Task: estimate the ML-HSE06 + spin-orbit coupling result for Al0.125Ga0.875P0.6875Sb0.3125/In0.75Al0.25P on InAs(001) (remark: this method failed a lab check).
Answer: hole barrier from the first layer into the second 0.6 eV

Q: What does ML-r²SCAN give for amorphous SiO2/HfO2 with a mixed-oxide dipole layer (75% P, 25% U) (remark: a learned potential made the glass; this method failed a lab check; the HfO2 is largely crystalline)?
A: The threshold shift is -0.53 V.